{"compound": "amorphous Si50Al50 oxynitride with 24% N", "method": "ML-r²SCAN", "remark": "a learned potential made the glass", "estimated E_gap (incl. tail states) [eV]": 3.62}
{"compound": "Ga2Nb2Zr", "space_group": "P4/mbm", "method": "ML-r²SCAN", "plasma frequency [eV]": 4.01}